Estimates, from a fitted model

Columns: ML-estimated dielectric constant ε_∞; ML-estimated volume per atom [Å³]; ML-estimated heat of formation [eV/atom]
Al2 Br2 O5 Sr3 is 3.2 17.22 -3.18
KAgS (potassium silver sulfide) is 4.7 24.4 -0.79
Pb1.83Ni0.11Sb1.89O6.39 is 4.8 13.83 -1.52
TbLi6In3O9 is 3.6 10.75 -2.29
Cl4 O5 [P21/c, monoclinic] is 3.0 18.80 -0.07
LuBr3 is 3.4 33.2 -2.12
LiZnF3 [Pm-3m] is 2.1 10.30 -2.85
Gd1 Li1 O8 W2 [P2/c, monoclinic] is 4.3 12.22 -2.70
ZrCuO3 is 4.4 11.85 -2.56
LaSbO4 [P21/c] is 3.8 14.34 -2.66
Ta2CuS5 is 15 19.63 -0.97
P2Se3S12 is 5.1 26.2 -0.12
Dy2ZnO4 (dysprosium zinc oxide) is 3.7 14.20 -3.29
CoBr (cobalt bromide) is 4.9 21.9 -0.48
Ge1 Li1 O5 V1 is 3.9 11.38 -2.25
Ca1 O4 S2 is 2.8 15.18 -1.99